# Properties predicted by machine learning (not first-principles results)

Calculations on RaCa2As2 (P-3m1) with ML-r²SCAN+rVV10 yield a cohesive energy of 3.80 eV per atom.